Surrogate-model predictions

estimated r²SCAN+rVV10 predicts that a rhombohedral PdCoO<sub>2</sub>(0001)/fcc Cu(100) junction has an ideal work of separation of 4.4 J/m^2.

estimated r²SCAN+rVV10 predicts that a cubic YPd<sub>3</sub>(100)/α-GaGeTe(0001) junction (remark: this method failed a lab check: work of separation) has an ideal work of separation of 1.2 J/m^2.